CsRuO3(ClO3) (C2/m), oxygen vacancy diffusion, path: the easiest by ML-r2SCAN on a learned potential's paths => activation energy for migration 0.70 eV
Ti<sub>2</sub>O<sub>3</sub>(SO<sub>4</sub>) (Cccm, no. 66), migration of the titanium vacancy, ion charge: 2, path: the easiest by ML-HSE06 on a learned potential's paths => activation energy for migration 2.04 eV